Within ML-r2SCAN and r2SCAN+rVV10, Bi3LaO6 in Cmc21 is found to have a high-frequency dielectric constant of 5.51.